Surrogate-model predictions

We ran surrogate r2SCAN+rVV10 on the MoP(0001)/Zr₃Te(110) interface and found that its ideal work of separation is 4.9 J m-2. When the ZrB₁₂(111)/Y₂BiO₂(001) interface is calculated with surrogate r2SCAN+rVV10, the ideal work of separation is 3.9 J m-2.